Surrogate-model predictions for possibly hypothetical materials

- Ca3PdAg3 (100) surface [C2/m]: ML-PBEsol specific surface energy 0.72 J/m2
- Sc2Hg2O (241) surface [Cmme]: ML-r2SCAN specific surface energy 0.90 J/m2
- WFe7C (110) surface [I-4m2]: ML-r2SCAN specific surface energy 2.45 J/m2
- sodium antimonate (NaSbO3) [Cmcm], (110) facet: ML-r2SCAN specific surface energy 1.08 J/m2
- CePuBi12O24 (0001) surface [R-3]: ML-r2SCAN specific surface energy 0.30 J/m2
- MnNi2Pt3 [Cmmm], (001) surface: ML-r2SCAN specific surface energy 2.16 J/m2
- Al3Mo20Pb9C4 (10-10) surface [P63/mcm]: ML-r2SCAN specific surface energy 1.04 J/m2
- AgBiP2O7 [P21/c], (011) surface: ML-r²SCAN+U specific surface energy 0.47 J/m2
- Mg3Rh2Si (311) surface [Fd-3m]: ML-r²SCAN+rVV10 specific surface energy 1.64 J/m2
- Zr2O3(NO3)2 (100) surface [C2/m]: ML-r2SCAN specific surface energy 0.23 J/m2
- Tl3BiBr6 [P21/c], (10-1) surface: ML-r2SCAN specific surface energy 0.12 J/m2
- LiGaGe2N4 [I-4], (110) surface: ML-r2SCAN specific surface energy 2.04 J/m2